Machine-learning estimates, not calculations

formula	theory	remark	interfacial work of separation [J/m²]
tetragonal NiF2(101) covered by tetragonal CuGaTe2(110)	ML-predicted r2SCAN+rVV10	-	0.36
orthorhombic Zr3AlN(001) covered by cubic Co2MnSi(111)	ML-predicted r2SCAN+rVV10	-	4.02
C2/m Nb6C5(11-1) on P-3m1 Ta2C(0001)	ML-predicted r2SCAN+rVV10	-	4.25
orthorhombic CuTe(001) covered by tetragonal BaNb4O6(001)	ML-predicted r2SCAN+rVV10	-	0.86
orthorhombic Y3TaO7(110) covered by fcc Al(111)	ML-predicted r2SCAN+rVV10	this method failed a lab check: work of separation	1.31
AlB2-type YSi2(10-11) covered by orthorhombic W2C(111)	ML-predicted r2SCAN+rVV10	-	3.23
hexagonal MoN(10-10) covered by fcc Pt(110)	ML-predicted r2SCAN+rVV10	-	3.81
orthorhombic Mg2SiO4(100) covered by rhombohedral CuRhO2(01-12)	ML-predicted r2SCAN+rVV10	-	1.53
TiSi(110) with a CuAu(101) overlayer	ML-predicted r2SCAN+rVV10	this method has passed no lab check, and failed one on pairs that react	2.38
cubic LaPd3(111) covered by tetragonal TaMoN(001)	ML-predicted r2SCAN+rVV10	-	1.86
cubic RuGe(110) covered by hexagonal Si3N4(10-10)	ML-predicted r2SCAN+rVV10	-	1.93
Pnma PdSi(101) on Im-3m Nb(110)	ML-predicted r2SCAN+rVV10	-	3.62
monoclinic Pt6Si5(001) covered by hexagonal Dy(10-11)	ML-predicted r2SCAN+rVV10	-	4.09
tetragonal Mn2Au(110) covered by hexagonal Ta2AlC(0001)	ML-predicted r2SCAN+rVV10	-	4
scheelite CaWO4(101) covered by orthorhombic Mo2C(111)	ML-predicted r2SCAN+rVV10	this method failed a lab check: work of separation	1.35
P-6m2 NbN(10-10) on Fm-3m Co2MnSi(110)	ML-predicted r2SCAN+rVV10	-	2.28